crystal  space group  theory  volume-specific absorption cross-section σ_abs/V of a small sphere in H₂O (400–700 nm) [μm²/μm³]
NdAuCu  R-3m  ML-r2SCAN+rVV10  25.3
trigonal Zr7Al9Zn2Co3Pd8  P3m1  ML-r2SCAN meta-GGA  13.1
HfFe12Al3  P4/mmm  ML-r2SCAN meta-GGA  14.1
In4Si3GeW4  Pnma  ML-r2SCAN meta-GGA  9.1
monoclinic Fe5Pt2Zn4  C2/m  ML-r2SCAN meta-GGA  17.5
Zr2Sb  I41/amd  ML-r2SCAN meta-GGA  17.0
rhombohedral Ag4Bi3GaS8  R-3m  ML-r2SCAN meta-GGA  5.19
tetragonal W4Zn5  I4/mmm  ML-r2SCAN meta-GGA  10.2
Ba7Mg9InAg14Pd30  C2  ML-r2SCAN meta-GGA  20.9
Hf4Fe2P3  I-4c2  ML-r2SCAN meta-GGA  13.9
rhombohedral Hf5In2Li3  R-3m  ML-r2SCAN meta-GGA  15.5
hexagonal ZrIrSi  P-62m  ML-r2SCAN meta-GGA  10.5
trigonal NaMg3Pt2Ga2  P3m1  ML-r2SCAN meta-GGA  25.6
tetragonal Zr5Ni2Ag  I4/mcm  ML-r2SCAN meta-GGA  16.7
ErNiAg4  Cmcm  ML-r2SCAN meta-GGA  22.2
Zr2InB2  Cm  ML-r2SCAN meta-GGA  12.6
monoclinic Zr5N2  C2/c  ML-r2SCAN meta-GGA  15.8
tetragonal InZr5Al2  I4mm  ML-r2SCAN meta-GGA  14.6
Ba2NbIrBi4  Amm2  ML-r2SCAN+rVV10  15.2
tetragonal Zr7CoPd21Au35  I4/mmm  ML-r2SCAN meta-GGA  14.2
trigonal InAlSn3N4  P3m1  ML-r2SCAN+rVV10  14.3
Y7Cr4Pd29  C2  ML-r2SCAN meta-GGA  14.5
Li12Cd5In2Ga6Ag4  Cccm  ML-r2SCAN meta-GGA  14.5
orthorhombic DyCrZr2N4  Imma  ML-r2SCAN meta-GGA  22.3